A fitted model's guesses for real and hypothetical materials:

With ML-r²SCAN, we obtain for Ga3 Ir6 Mg1 Zn2 (space group C2/m, monoclinic) an interband contribution to ε2 at 2 eV of 14.
With ML-r²SCAN+rVV10 shifted to the HSE06 gap, we obtain for C22H34MnN6O12 (space group P-1) a threshold energy for direct absorption of 10 per micrometer of 4.8 eV.
With ML-r²SCAN+U, we obtain for Ge2 Pd2 Zr1 (space group I4/mmm, tetragonal) an electronic DOS g(EF) of 0.42 per eV per atom.
Calculations on Ge1 Mo1 O26 P4 Rh1 V5 (space group P1, triclinic) with ML-r²SCAN+U yield a separation between the lowest conduction band and the next one of the same spin of 0.0 eV.
Calculations on Cr1 Ni1 O9 P2 V1 (space group Pm, monoclinic) with ML-HSE06 yield a clamped-ion polarisability of 17 Å³ per formula unit.
Calculations on H1 P2 (space group C2/m, monoclinic) with ML-r²SCAN yield a crystal density of 1.9 g/cm3.
Calculations on Mg2 Pd3 Sr1 (space group P6/mmm, hexagonal) with ML-r²SCAN yield a real part of the dielectric constant at a wavelength of 633 nm of -8.
With ML-r²SCAN+rVV10 and r²SCAN, we obtain for O11 Ta2 W2 (space group R-3m, rhombohedral) a band strength A of the most intense IR absorption of 10058 km/mol.
With ML-r²SCAN+U, we obtain for the (10-1) surface of Al(SO4)F (space group C2/c) an energy of occupied surface states above the valence band maximum of 0.7 eV.
With ML-r²SCAN with HSE06 band edges, we obtain for S on F's site in Al2Sn(BO3)2F2 (space group I41/amd) (in the growth that favours it most) (remark: further charges may be stable) a formation energy at the VBM for charge state +1 of 2.1 eV.
With ML-r²SCAN, we obtain for La2TbZn5Fe3 (space group Cmmm) an interband contribution to ε2 at 0.5 eV of 75.
With ML-r²SCAN, we obtain for Cu2 Eu1 Ge1 Se4 (space group Ama2, orthorhombic) a vibrational contribution to the free energy at 600 K of -195 meV/atom.
With ML-r²SCAN, we obtain for Bi1 O6 Re1 Sr2 (space group I4/m, tetragonal) a magnetic energy difference ΔE = E_other − EFM (lowest-energy other order) of -9 meV per magnetic atom.
Calculations on Y5Ge3N9 (space group Aea2) with ML-r²SCAN yield a spacing of the two lowest CBs of 0.1 eV.
Calculations on Mg1 Mn1 O6 Zr2 (space group R3, rhombohedral) with ML-r²SCAN+U yield a magnetic energy difference ΔE = E_other − EFM (lowest-energy other order) of -2 meV per magnetic atom.
With ML-r²SCAN+rVV10, we obtain for Ca3YTe4 (space group Cmmm) an elastic stiffness C33 of 82 GPa.